Machine-learning estimates, not calculations

With estimated HSE06, we obtain for a tantalum–phosphorus defect pair (Ta_Hf–P_Zr) in HZO (space group Pc) (ordered arrangement of the alloy atoms) a binding energy (positive if they attract) (P_Zr(-3) + Ta_Hf(-3) → P_Zr–Ta_Hf(-6)) of -0.41 eV. Calculations on a fluorine–silver defect pair (F_P–Ag_In) in zincblende indium(III) phosphide (space group F-43m) with estimated HSE06 yield a binding energy (positive if they attract) (Fermi level at the valence band's top) of 1.21 eV. Calculations on As on O's site next to interstitial K in wurtzite BeO (space group P63mc) with surrogate HSE06 yield a binding energy (positive if they attract) (As_O(0) + K_i(+1) → As_O–K_i(+1)) of 0.37 eV. With estimated r²SCAN, we obtain for diffusion of calcium-site zirconium via calcium vacancies in calcium fluoride (space group Fm-3m) (fluorite-type, neutral) a migration barrier of 2.86 eV. Calculations on C on Ti's site next to interstitial H in rutile TiO2 (space group P42/mnm) with ML-predicted HSE06 yield a binding energy (positive if they attract) (between neutral defects) of 1.13 eV. With estimated HSE06, we obtain for an yttrium–phosphorus defect pair (Y_B–P_N) in hexagonal boron nitride (remark: shallow levels aren't counted) a transition level above valence band (+1/0) of 1.92 eV. Calculations on a manganese–hydrogen defect pair (Mn_i–H_i) in alpha-aluminum oxide (space group R-3c) with estimated HSE06 (remark: shallow levels aren't counted) yield a transition level above valence band (-1/-2) of 7.81 eV. Calculations on Ti_i diffusion in disilicon dinitride oxide (space group Cmc21) (orthorhombic, +1 charge state) with surrogate r²SCAN yield a migration barrier of 0.78 eV. Calculations on a vacancy–manganese defect pair (Vac_Hf–Mn_Hf) in hafnon (hafnium orthosilicate) with ML-predicted HSE06 (remark: shallow levels aren't counted) yield a transition level above valence band (-3/-4) of 2.56 eV. Calculations on Be on Hf's site next to Sr on Hf's site in HfO2 (space group Pca21) with ML-estimated HSE06 yield a binding energy (positive if they attract) (Be_Hf(0) + Sr_Hf(0) → Be_Hf–Sr_Hf(0)) of 2.13 eV. Calculations on a hydrogen–chlorine defect pair (H_i–Cl_Ge) in alpha-germanium with ML-predicted HSE06 (remark: shallow levels aren't counted) yield a transition level above valence band (+2/+1) of 0.39 eV. With ML-estimated HSE06, we obtain for a molybdenum–gallium defect pair (Mo_Ga–Ga_O) in β-gallium(III) oxide (space group C2/m) a binding energy (positive if they attract) (between neutral defects) of 1.72 eV. With ML-predicted HSE06, we obtain for Be on Zn's site next to Zn on Ga's site in InGaZnO4 (space group P2/m) (an ordered alloy) a binding energy (positive if they attract) (Be_Zn(0) + Zn_Ga(0) → Be_Zn–Zn_Ga(0)) of 0.25 eV. Calculations on a zinc–sulfur defect pair (Zn_Si–S_Si) in 3C-silicon carbide with estimated HSE06 yield a binding energy (positive if they attract) (Fermi level at the valence band's top) of 0.82 eV. Calculations on a manganese–vacancy defect pair (Mn_i–Vac_O) in tetragonal rutile stannic oxide with ML-HSE06 yield a binding energy (positive if they attract) (v_O(0) + Mn_i(+1) → v_O–Mn_i(+1)) of 1.13 eV. With estimated HSE06, we obtain for a zirconium–strontium defect pair (Zr_W–Sr_W) in tungstenite (tungsten disulphide) (space group P63/mmc) (remark: shallow levels aren't counted) a transition level above valence band (0/-1) of 0.27 eV. With ML-estimated HSE06, we obtain for a potassium–vacancy defect pair (K_i–Vac_Si) in low quartz (silicon dioxide) (remark: shallow levels aren't counted) a transition level above valence band (-2/-3) of 5.34 eV. Calculations on Be on Ga's site next to Mn on Ga's site in zinc-blende GaAs (space group F-43m) with estimated HSE06 yield a binding energy (positive if they attract) (Be_Ga(-1) + Mn_Ga(-1) → Be_Ga–Mn_Ga(-2)) of -0.27 eV. Calculations on W on In's site next to interstitial Fe in bixbyite In2O3 (space group Ia-3) with estimated HSE06 yield a binding energy (positive if they attract) (between neutral defects) of 0.28 eV. With ML-HSE06, we obtain for a potassium–beryllium defect pair (K_i–Be_Ga) in CuAu-I ordered InGaAs2 (ordered arrangement of the alloy atoms) a binding energy (positive if they attract) (Fermi level at mid-gap) of 0.36 eV. Calculations on C on Zr's site next to Cl on O's site in monoclinic ZrO2 (space group P21/c) with ML-HSE06 yield a binding energy (positive if they attract) (C_Zr(-4) + Cl_O(+1) → C_Zr–Cl_O(-3)) of 2.84 eV. Calculations on Bi_i diffusion in lanthana (space group P-3m1) (hexagonal, -1 charge state) with ML-estimated HSE06 yield a migration barrier of 0.7 eV. With ML-predicted HSE06, we obtain for a titanium–gallium defect pair (Ti_Si–Ga_Si) in beta-silicon nitride a binding energy (positive if they attract) (Ga_Si(-1) + Ti_Si(-1) → Ga_Si–Ti_Si(-2)) of -0.65 eV. Calculations on a hydrogen–cobalt defect pair (H_i–Co_i) in 3C-gallium(III) phosphide with ML-estimated HSE06 yield a binding energy (positive if they attract) (between neutral defects) of 2.03 eV.